Crystal & Theory & Electron injection barrier [eV] \\
\hline
Cu(001) on Si3N4(10−10) (α-silicon nitride structure) & ML-r2SCAN+rVV10 with HSE06 band edges & 4.03 \\